ML-r2SCAN meta-GGA gives Sr$_2$Gd$_2$O$_5$ (Ima2) (T = 300 K) a median free path (heat carriers) of 25.1 nm.
ML-r2SCAN meta-GGA predicts that Ra$_2$AlNbO$_6$ (Fm$\bar{3}$m) (T = 300 K) has a median free path (heat carriers) of 50 nm.
ML-r2SCAN+rVV10 predicts that Ge$_3$P$_2$PdSe$_6$S$_5$ (P$\bar{1}$) (T = 300 K) has a median free path (heat carriers) of 22.5 nm.
ML-r2SCAN meta-GGA predicts that KSrPSe$_4$ (P2$_1$/c) (T = 300 K) has a median free path (heat carriers) of 5.9 nm.
ML-r2SCAN meta-GGA gives Sr$_3$Ti$_3$NbPtO$_{13}$ (C2) (T = 300 K) a median free path (heat carriers) of 9.3 nm.
ML-r2SCAN meta-GGA gives FrFePO$_4$ (C2/c) (T = 300 K) a median free path (heat carriers) of 3.63 nm.
ML-r2SCAN meta-GGA gives Lu$_2$HfO$_4$(CO$_3$) (P$\bar{1}$) (T = 300 K) a median free path (heat carriers) of 26.7 nm.
ML-r2SCAN+rVV10 predicts that Mg$_2$HfTe$_4$ (Cmmm) (T = 300 K) has a median free path (heat carriers) of 15.0 nm.
ML-r2SCAN meta-GGA gives K$_2$MgTa$_2$O$_7$ (I4/mmm) (T = 300 K) a median free path (heat carriers) of 14.0 nm.
ML-r2SCAN meta-GGA gives Sr3Hf2TiO9 (P-3m1) (at 300 K) a median free path (heat carriers) of 2.75 nm.
ML-r2SCAN meta-GGA predicts that BaTm$_2$S$_4$ (Pnma) (T = 300 K) has a median free path (heat carriers) of 48 nm.
ML-r2SCAN meta-GGA gives SrPtO3 (P21/c) (at 300 K) a median free path (heat carriers) of 33.8 nm.